Machine-learning estimates, not calculations

estimated r²SCAN+rVV10 run on PtGe(001) (Pnma)/ZnSiAs2(100) (I-42d) interface (remark: this method failed a lab check: work of separation) finished: work of separation W_sep = 1.5 J/m²
estimated r²SCAN+rVV10 run on ZrTe(10-10) (P-6m2)/CuSe2(101) (Pnnm) interface finished: work of separation W_sep = 0.32 J/m²
estimated r²SCAN+rVV10 run on P21/c MoO2(010) on I4/mmm NbPd3(112) finished: work of separation W_sep = 2.07 J/m²
estimated r²SCAN+rVV10 run on P63/mmc Re(10-11) on I-4 Ni3P(110) finished: work of separation W_sep = 3.99 J/m²
estimated r²SCAN+rVV10 run on Fddd TiSi2(111) on Pm-3m ZrIr3(110) finished: work of separation W_sep = 5.17 J/m²
estimated r²SCAN+rVV10 run on MoP(10-11) (P-6m2)/Ag(100) (Fm-3m) interface finished: work of separation W_sep = 2.37 J/m²
estimated r²SCAN+rVV10 run on FePt(001) (P4/mmm)/Ni(100) (Fm-3m) interface finished: work of separation W_sep = 4.39 J/m²
estimated r²SCAN+rVV10 run on P6/mmm YCo5(0001) on P6/mmm BaAg5(0001) finished: work of separation W_sep = 2.72 J/m²
estimated r²SCAN+rVV10 run on PdTe2(0001) (P-3m1)/TiSe2(0001) (P-3m1) interface finished: work of separation W_sep = 0.35 J/m²
estimated r²SCAN+rVV10 run on Os(0001)/LaAlO3(10−10) (remark: this method failed a lab check: a work of adhesion's change between two substrates) finished: work of separation W_sep = 1.22 J/m²
estimated r²SCAN+rVV10 run on Sr(001)/BaWO4(101) (remark: this method failed a lab check: a work of adhesion's change between two substrates) finished: work of separation W_sep = 0.66 J/m²
estimated r²SCAN+rVV10 run on Pt3Ge2(001) (Pnma)/Cu2CdSiS4(010) (Pmn2_1) interface (remark: this method failed a lab check: work of separation) finished: work of separation W_sep = 0.59 J/m²